Surrogate-model predictions

| Compound | Method | Remark | Work of separation W_sep [J/m²] |
|---|---|---|---|
| TaN(101̄0) [P6̄2m] deposited on orthorhombic BaZnF₄(110) | estimated r2SCAN+rVV10 | this method failed a lab check: work of separation | 1.92 |
| Nb(110)/OsB₂(110) (ruthenium diboride type) | estimated r2SCAN+rVV10 | this method has passed no lab check, and failed one on pairs that react | 4.96 |
| cubic RuAl(111) deposited on cubic K₂SiF₆(111) | estimated r2SCAN+rVV10 | this method failed a lab check: work of separation | 0.29 |
| cubic BaNbO₃(110) deposited on cubic MgAu(111) | estimated r2SCAN+rVV10 | - | 1.2 |
| cubic Ge(110) deposited on orthorhombic CaZrO₃(010) | estimated r2SCAN+rVV10 | - | 0.99 |
| monoclinic LaNbO₄(110) deposited on trigonal Se(101̄0) | estimated r2SCAN+rVV10 | - | 0.47 |
| I4/mcm V5Si3(110) on Im-3m Ta(111) | estimated r2SCAN+rVV10 | - | 4.78 |
| high-temperature BaGeO₃(001) deposited on trigonal BaMg₂As₂(101̄1) | estimated r2SCAN+rVV10 | - | 0.62 |